Crystal; Space group; Case; Method; Remark; Transition level ε(+/0) measured from the VBM [eV]
B1 P3 S3 Sb3 Se10; P-1; selenium-site chlorine; ML-r²SCAN+rVV10 with HSE06 band edges; further charges may be stable; 1.2